compound & symmetry & functional & electron polaron binding energy E_p [meV] \\
\hline
ZnRe₂NiF₁₂ & R3̄ & ML-DFT-r2SCAN & 273 \\